Q: What does ML-HSE06 give for CoS in P6_3/mmc, hexagonal?
A: The predicted bandgap is 0.00 eV.

Task: estimate the ML-HSE06 result for CsSnSb in Pnma, orthorhombic.
Answer: predicted bandgap 1.67 eV

Task: estimate the ML-HSE06 result for Pt3Hf3Re8O12S16 in P-1, triclinic.
Answer: predicted bandgap 1.48 eV

Task: estimate the ML-HSE06 result for SbO(AsO4) in P4_12_12, tetragonal.
Answer: predicted bandgap 3.89 eV

Q: What does an ML model of an optimally tuned hybrid give for CoSnCN in P3m1, trigonal?
A: The predicted bandgap is 0.79 eV.

Task: estimate the ML-HSE06 result for Pr2Hf3SbSe12 in C2/m, monoclinic (remark: 4f levels left out).
Answer: predicted bandgap 0.00 eV

Task: estimate the ML-HSE06 result for K2BaZnCuAs5 in Cmme, orthorhombic.
Answer: predicted bandgap 0.09 eV

Task: estimate the ML-HSE06 result for InBePO4 in P21.
Answer: predicted bandgap 3.62 eV

Task: estimate the ML-HSE06 result for BaMg2WN4 in I-42m, tetragonal.
Answer: predicted bandgap 3.40 eV

Q: What does ML-HSE06 give for Cs16Hg7SnCl8Br24 in Cm, monoclinic?
A: The predicted bandgap is 3.12 eV.

Task: estimate the ML-HSE06 result for MnHf3N4 in I4/mmm.
Answer: predicted bandgap 0.00 eV

Task: estimate the ML-HSE06 result for BaEr2Hf4S12 in I-42m, tetragonal (remark: 4f levels left out).
Answer: predicted bandgap 2.24 eV

Q: What does ML-HSE06 give for La2AuGaSe5 in P21?
A: The predicted bandgap is 1.67 eV.

Task: estimate the ML-HSE06 result for Fr2TaOCl5 in I4mm, tetragonal.
Answer: predicted bandgap 4.11 eV

Q: What does ML-HSE06 give for Lu4Sc3Al9Ga12B4O48 in P-1, triclinic?
A: The predicted bandgap is 6.06 eV.

Task: estimate the ML-HSE06 result for Zr4Sn2N in Fd-3m, cubic.
Answer: predicted bandgap 0.00 eV

Q: What does ML-HSE06 give for K4YPu3O12 in Im-3m, cubic?
A: The predicted bandgap is 2.26 eV.

Task: estimate the ML-HSE06 result for Mn7InAs8 in Pbca, orthorhombic.
Answer: predicted bandgap 0.00 eV

Task: estimate the ML-HSE06 result for HgPb6BiMnGe6O21 in R3c.
Answer: predicted bandgap 2.50 eV

Q: What does ML-HSE06 give for Al3GaBi2 in Pmc21?
A: The predicted bandgap is 0.00 eV.

Q: What does ML-HSE06 give for Au8(AsO4)7(PO4) in C2, monoclinic?
A: The predicted bandgap is 3.47 eV.

Q: What does ML-G0W0 with spin-orbit coupling give for K3VO4 in I-42m, tetragonal?
A: The predicted bandgap is 6.67 eV.

Task: estimate the ML-HSE06 result for TlH3 in P-3c1, trigonal.
Answer: predicted bandgap 1.81 eV

Task: estimate the ML-HSE06 result for Cs2CdS2 in C2/m, monoclinic.
Answer: predicted bandgap 3.10 eV